RbHg5Cl11 (space group C2/m) by ML-r2SCAN+rVV10 → mean electron mass 0.52 electron masses
(210)-oriented Ba6Pd2P surface (space group Pnnm) by an ML model of the study of adsorption in HSE06+D4 (starting from r2SCAN's structures) → adsorption energy of COOH by HSE06+D4 -2.12 eV
Cu3NiO(PO4)2 (space group P2_1/c) by ML-r2SCAN+U → energy of formation -1.71 eV per atom
C32H30O8S2 (space group P-1) by ML-r2SCAN+rVV10 → predicted band gap 2.62 eV
amorphous SiO2/HfO2 with a mixed-oxide dipole layer (50% C, 50% Y) by ML-r2SCAN meta-GGA (remark: a learned potential made the glass; this method failed a lab check; the HfO2 is largely crystalline) → threshold shift -0.421 V
CdV2(Nb2O7)2 (space group P-1) by ML-r2SCAN+U → shear modulus 52 GPa
CsAgSe (space group P6_3/mmc) by ML-r2SCAN+rVV10 → mean electron mass 0.135 electron masses
WSeS (space group R3m), neutral sulfur vacancy, μ_S at the S-rich limit by ML-r2SCAN+rVV10 → defect formation energy 3.44 eV
Mg13Ge26Te43Se18 glass (at.%) by ML-r2SCAN with HSE06's shift (remark: a learned potential made the glass; this method failed a lab check) → predicted Tauc gap 0.90 eV
HgAl2Te4 (space group Pmn2_1) by ML-r2SCAN meta-GGA → shear modulus 16.7 GPa
ordered Sr2Ca2Zn0.5Cd0.5O5 (space group C2/m) by ML-r2SCAN meta-GGA → energy of formation -2.72 eV per atom
Pd2Ga on BeTe(110) by ML-r2SCAN meta-GGA → interface energy 0.99 J/m²